At the ML-r2SCAN with HSE06 band edges level, V2H on SiGe(110) (remark: this method failed a lab check) shows a Schottky barrier Φ_n of 0.62 eV. According to ML-r2SCAN+rVV10, the PS3Y(010) surface (space group P21/c, No. 14) has an ionisation energy of 6.15 eV. According to ML-r2SCAN with hybrid band edges, Si covered by a-Nd0.7Ho0.3O1.5 (remark: a learned potential made the glass; this method failed a lab check; 4f levels left out) has an electron barrier height of 1.59 eV. According to ML-r2SCAN+rVV10, Au6Gd7RhSb8Te (space group P-1, No. 2) has an incompressibility of 87 GPa. At the ML-r2SCAN, quasi-harmonic to first order level, In6Cu16Ge7 (space group Fm-3m) shows an α_V/3 at 300 K (r2SCAN) of 19.4 ppm/K. According to ML-r2SCAN+rVV10 with HSE06 band edges, monolayer h-BN in contact with Ru (10-11) (remark: this method failed a lab check) has a Schottky barrier Φ_n of 2.41 eV. According to ML-r2SCAN, Ca and P on each other's sites in NaCaP3O9 (space group P-1) (charge: 0) has a formation energy of a close antisite pair of 4.87 eV. At the ML-r2SCAN level, Y2NiC2 (space group P-3m1) shows an ω_p of 2.89 eV. At the ML-r2SCAN level, Si0.78Y0.22OxNy glass (N/(N+O) = 0.13) (remark: a learned potential made the glass) shows an E_form of -2.81 eV/atom. At the ML-r2SCAN+rVV10 with HSE06 band edges level, tetragonal AuI (001)/tetragonal Si3Ge (110) [diamond structure (100)] shows a band offset VBM(AuI) − VBM(Si3Ge) of -0.28 eV. At the ML-r2SCAN level, Li2GeTe2Se (space group Imm2) shows an incompressibility of 25.8 GPa. According to ML-r2SCAN, amorphous Si40Hf30Ga26Ba4 oxide (remark: a learned potential made the glass) has a static relative permittivity of 9.2. According to ML-r2SCAN+rVV10, the Hg2IrRh2SbY2(021) surface (space group P2221, No. 17) has a surface energy σ of 1.37 J m-2. At the ML-r2SCAN level, glassy Cu8Ni76Si16 (remark: a learned potential made the glass; the modulus is about 15% above a fully relaxed glass's) shows a Young's modulus of 123 GPa. At the ML-r2SCAN with HSE06 band edges level, a H_i center in C18H14N2O2S2 (space group P21/c, No. 14) (growth conditions giving the lowest defect formation energy) (remark: further charges may be stable) shows a defect formation enthalpy with the Fermi energy at midgap of 1.43 eV. At the ML-r2SCAN level, La2O3-Ga2O3-TiO2 glass (25.9 mol% Ga2O3 and 21.4 mol% TiO2, balance La2O3) (remark: a learned potential made the glass) shows a static relative permittivity of 21.4.